Estimates from a network trained on simulations for possibly hypothetical materials (not first-principles results):

Al₉Pt₂Sr (space group #29) by ML-r²SCAN -> predicted band gap 0.00 eV
Fe9Pt3Ge16B2O50 (space group Cm) by ML-r2SCAN+U+rVV10 -> predicted band gap 1.10 eV
NaTcN4·3H2O (space group P63mc) by ML-r2SCAN+rVV10 -> predicted band gap 3.49 eV
LaSn₅As₄PdPt (space group #139) by ML-r²SCAN -> predicted band gap 0.00 eV